Machine-learning estimates, not calculations

When the F interstitial in the +1 charge state in TiO2 (anatase) is calculated with ML-estimated r2SCAN, the energy barrier for diffusion (excluding formation) is 1.57 eV.
We ran ML-predicted HSE06 on the S_Ge-Se_Ge complex in diamond-cubic Ge [Fd-3m] (remark: shallow levels aren't counted) and found that its distance of the +2/0 level below the conduction band is 0.09 eV.
We ran surrogate HSE06 on the nearest-neighbour configuration of substitutional Sr on the Al site and substitutional Li on the Al site in wurtzite AlN [P63mc] and found that its binding energy when E_F lies at the conduction band's bottom is -0.75 eV.
When one Li atom in place of a host Si atom paired with H substituting for Si at nearest-neighbour distance in zinc-blende SiGe (an ordered alloy) is calculated with ML-HSE06, the binding energy in the neutral charge state is 1.07 eV.
When In substituting for Ga paired with an O_i interstitial in zinc-blende GaP [F-43m] is calculated with ML-HSE06, the binding energy in the neutral charge state is -0.04 eV.
We ran surrogate HSE06 on Ca at a site normally held by Hf with Cd substituting for Hf as its nearest neighbour in polar orthorhombic HfO2 (remark: shallow levels aren't counted) and found that its +1/0 level relative to the VBM is 0.47 eV.
When interstitially diffusing Au in charge state 0 in SiO2 [P3221] (α-quartz) is calculated with ML-r2SCAN, the activation energy for migration is 0.3 eV.
We ran ML-HSE06 on Al on Cu's site next to interstitial H in Cu2O [Pn-3m] (remark: shallow levels aren't counted) and found that its E(+2/+1) − E_VBM is 0.08 eV.
When a nearest-neighbor pair of a Cl interstitial and Fe substituting for Hf in zircon-type HfSiO4 is calculated with ML-HSE06 (remark: shallow levels aren't counted), the +1/0 level, VBM-referenced is 1.22 eV.
When Fe occupying one Zn site next to a single Zn vacancy in wurtzite ZnO [P63mc] is calculated with ML-estimated HSE06, the binding energy (positive if they attract) (Fe_Zn(+1) + v_Zn(0) → Fe_Zn–v_Zn(+1)) is 0.75 eV.
We ran ML-estimated HSE06 on Cu at an interstitial site with Cr at a site normally held by Si as its nearest neighbour in 3C-SiC and found that its binding energy (positive if they attract) (between neutral defects) is 0.58 eV.
When a nearest-neighbor pair of S replacing an O atom and Ni on the Ga site in β-Ga2O3 is calculated with ML-HSE06 (remark: shallow levels aren't counted), the thermodynamic charge transition level (+5/+3) from the valence band is 0.94 eV.
When Mg at a site normally held by Ga and one Ca atom in place of a host In atom side by side in InGaZnO4 [P2/m] (an ordered alloy) is calculated with ML-predicted HSE06, the stabilization energy of the pair in Ca_In(+1) + Mg_Ga(0) → Ca_In–Mg_Ga(+1) is 0.32 eV.
When a Be_La substitution next to a Fe interstitial in hexagonal La2O3 [P-3m1] is calculated with estimated HSE06 (remark: shallow levels aren't counted), the ε(-2/-3) referenced to the valence band edge is 4.98 eV.
We ran ML-r2SCAN on the +1 state of W_i in ZnSe (zinc-blende) and found that its rate-limiting migration barrier is 0.88 eV.
When As on In's site next to Se on P's site in zinc-blende InP is calculated with estimated HSE06, the binding energy of the +2 complex is -0.3 eV.
We ran ML-estimated HSE06 on the Si_i defect paired with N substituting for Si at nearest-neighbour distance in diamond cubic Si (remark: shallow levels aren't counted) and found that its transition level above valence band (+1/-1) is 0.66 eV.
We ran ML-estimated r2SCAN on migration of interstitial Mg in ZrO2 [P21/c] (monoclinic, charge 0) and found that its migration barrier is 2.15 eV.
When a complex of one F atom in place of a host O atom and one B atom in place of a host La atom at nearest-neighbour separation in rhombohedral LaAlO3 [R-3c] is calculated with ML-predicted HSE06, the complex binding energy with E_F at the valence band's top is 0.08 eV.
We ran ML-estimated HSE06 on Mn at a site normally held by Si in the first coordination shell of Sc on the Zr sublattice in zircon, ZrSiO4 and found that its association energy for Mn_Si(+1) + Sc_Zr(-1) → Mn_Si–Sc_Zr(0) is 0.56 eV.
When the Fe_Al-Ga_Al complex in theta-Al2O3 is calculated with ML-predicted HSE06, the charge-conserving binding energy for Fe_Al(-1) + Ga_Al(0) → Fe_Al–Ga_Al(-1) is -0.01 eV.
When N substituting for O as a nearest neighbour of Na on the Be sublattice in wurtzite BeO is calculated with estimated HSE06, the binding energy (positive if they attract) (between neutral defects) is 2.27 eV.
When N on interstitial sites in charge state +3 in fluorite CaF2 is calculated with ML-predicted r2SCAN, the hopping barrier for long-range diffusion is 0.92 eV.
We ran surrogate r2SCAN on Mg migration by the vacancy mechanism in TiSi2 [Fddd] (C54, on Si's site, paired with a vacancy of Si) and found that its rate-limiting migration barrier is 1.17 eV.